Q: What does ML-r²SCAN+rVV10 give for ML phosphorene in contact with ZrSiSe?
A: The unrelaxed work of separation is 0.30 J/m².

Task: estimate the ML-r²SCAN+rVV10 result for ML PtS2 in contact with Au (111).
Answer: unrelaxed work of separation 0.74 J/m²

Q: What does ML-r²SCAN+rVV10 give for ML ZrS3 in contact with VSe2?
A: The unrelaxed work of separation is 0.29 J/m².

Q: What does ML-r²SCAN+rVV10 give for ML Bi2Te3 in contact with ZrSiTe?
A: The unrelaxed work of separation is 0.27 J/m².